# Properties predicted by machine learning for possibly hypothetical materials (not calculations)

Formula	Symmetry	System	Theory	Predicted electronic band gap of the surface [eV]
Ga2HfO5	Cmcm, orthorhombic	(001) surface plane	ML-DFT (r2SCAN)	3.66
Sr2CaWO6	I4/m	(120) surface	ML-DFT (r2SCAN)	2.78
CaMoO4	C2/c	(111) surface	ML-DFT (r2SCAN)	3.49
SrCrO4	I41/amd, tetragonal	(110) surface plane	ML-DFT (r2SCAN)	2.44
C18H20Sn2I2N2O4S2	P-1, triclinic	(01-1) surface plane	ML-r2SCAN+rVV10	2.66
SrLa2Al2O7	I4/mmm, tetragonal	(112) surface plane	ML-DFT (r2SCAN)	3.17
HgBeS2	Cm, monoclinic	(11-1) surface plane	ML-DFT (r2SCAN)	1.60
MgPbF6	R-3, rhombohedral	(10-14) surface plane	ML-DFT (r2SCAN)	2.82
AgAlSe2	Pna21, orthorhombic	(100) surface plane	ML-DFT (r2SCAN)	1.56
C6H12SrMnO12	C2/c, monoclinic	(10-1) surface plane	ML-r2SCAN+U+rVV10	3.36
Ca2BaAs2	Cmc21, orthorhombic	(010) surface plane	ML-r2SCAN+rVV10	1.30
SbO2	Cc, monoclinic	(010) surface plane	ML-DFT (r2SCAN)	2.37